Surrogate-model predictions

4H-SiC (P63mc), complex of rhenium in place of one carbon atom and a vacant carbon site | ML-predicted HSE06 (remark: shallow levels aren't counted) | +4/+3 level relative to the VBM 0.29 eV
zinc-blende GaAs (F-43m), Si at a site normally held by As immediately neighbouring the Co interstitial | ML-predicted HSE06 | binding energy (Fermi level at the valence band's top) 0.48 eV
rutile GeO2, Pd in interstitial configuration with charge 0 | estimated HSE06 | energy barrier for diffusion (excluding formation) 0.37 eV
wurtzite GaN (P63mc), cadmium in place of one gallium atom next to interstitial nickel | estimated HSE06 | binding energy for Cd_Ga(-1) + Ni_i(+1) → Cd_Ga–Ni_i(0) 0.85 eV
zinc-blende SiGe, first-neighbour pair formed by the Si vacancy and substitutional Sn on the Si site, an ordered alloy | ML-estimated HSE06 (remark: shallow levels aren't counted) | 0/-1 thermodynamic level (from VBM) 0.43 eV
beta-Si3N4, Ta in place of one Si atom paired with substitutional Ti on the Si sublattice | ML-predicted HSE06 | association energy for Ta_Si(+1) + Ti_Si(-1) → Ta_Si–Ti_Si(0) 1.05 eV
C (Fd-3m), Ga occupying one C site with an extra Li atom between lattice sites as its nearest neighbour | ML-predicted HSE06 | binding energy of the pair in charge state +1 1.25 eV
HfSiO4 (I41/amd), Ge on Hf's site next to interstitial vanadium (V, which isn't a vacancy) | ML-estimated hybrid DFT (HSE06) (remark: shallow levels aren't counted) | (-1/-2) thermodynamic transition level above the valence band edge 5.94 eV
monoclinic HfO2, Be_Hf-Lu_Hf complex | ML-HSE06 (remark: shallow levels aren't counted) | ε(-1/-3) referenced to the valence band edge 1.87 eV
α-Al2O3, nearest-neighbour pair of an interstitial Co atom and Ge on the Al sublattice | ML-HSE06 (remark: shallow levels aren't counted) | -2/-3 ionization level above the VBM 7.93 eV
HfZrO4 (Pc), silver at a hafnium site paired with strontium on the hafnium site, an ordered alloy | ML-estimated HSE06 (remark: shallow levels aren't counted) | -1/-3 level relative to the VBM 1.53 eV
zinc-blende ZnS (F-43m), 1NN complex of one Si atom in place of a host S atom with the Ag-on-Zn substitution | estimated HSE06 | association energy for Ag_Zn(0) + Si_S(0) → Ag_Zn–Si_S(0) 0.99 eV